Approximate values from a learned model for possibly hypothetical materials (not calculations):

[ML-r²SCAN] orthorhombic Ag4ReRu (Cmmm): predicted energy gap = 0.0 eV
[ML-HSE] SnGe7O16 (Pmmm): predicted energy gap = 3.4 eV
[ML-r²SCAN] crystalline PtTa on amorphous HfSiO4 (remark: a learned potential made the glass; this method failed a lab check): effective work function (EWF) = 4.6 eV
[ML-r2SCAN+rVV10] monoclinic Be15RuO16 (Cm): m_e* = 13 m0
[ML-HSE06 + SOC] In0.25Al0.375Ga0.375As–InGaAs (In fraction 0.3125) heterointerface on a (001) InP substrate (remark: this method failed a lab check): CBM of In0.3125Ga0.6875As relative to In0.25Al0.375Ga0.375As = -0.4 eV
[ML-HSE] amorphous Ge34Si7S29Se30 (remark: a learned potential made the glass): predicted band gap E_g excluding band-tail states = 2.4 eV
[ML-r²SCAN] Pd in Al at 500 K: grain boundary segregation free energy = -0.4 eV
[ML-r²SCAN] PbTiO4 (P21/c) (remark: without LO-TO splitting): ω_max(Γ) = 750 1/cm